ML estimates for materials that may not exist (not simulated directly).

Compound & Space group & Functional & Valence-band spin-splitting energy [meV] \\
\hline
In4Cd4Sb4Se3S & #2 & ML-r2SCAN+SOC & 0.03 \\
GeSi2P4 & I-42m & ML-r2SCAN+SOC & 0.02 \\
Al2WO5 & C2/m & ML-r2SCAN+SOC & 0.00 \\
Na2Rb2As2Te6 & #12 & ML-r2SCAN+SOC & 0.00 \\